FeInCr2N4 (iron indium chromium nitride) (I-4), (110) face; ML-r2SCAN+rVV10; E_surf: 1.85 J m⁻²
1L WSi2N4 supported on antimony(0001); ML-r2SCAN+rVV10 with HSE06 band edges (remark: this method failed a lab check); Ec − EF at the interface: 1.22 eV
Be2Te7Cl6 (Pnnm), point defect Se_Cl; ML-r2SCAN+rVV10 with HSE06 band edges (remark: further charges may be stable); trap level Et − Ev (-/0): 0.54 eV
melt-quenched amorphous germanium-silicon-antimony-tellurium-sulfur (4 at.% Ge, 11 at.% Si, 9 at.% Sb, 27 at.% Te and 49 at.% S); ML-r2SCAN+D3 (remark: a learned potential made the glass); formation energy: -0.27 eV per atom